1. magnesium metal [Im-3m, cubic], dilute As impurity: ML-r²SCAN heat of solution from its element -0.75 eV